Surrogate-model predictions

| Compound | Functional | Remark | Work of separation [J/m²] |
|---|---|---|---|
| AlB2-type YSi2 (10-10)/rhombohedral MnTiO3 (01-12) interface | ML-estimated r2SCAN+rVV10 | this method failed a lab check: work of separation | 1.13 |
| kagome CoSn (10-10)/orthorhombic ZrSi (010) interface | ML-estimated r2SCAN+rVV10 | - | 2.99 |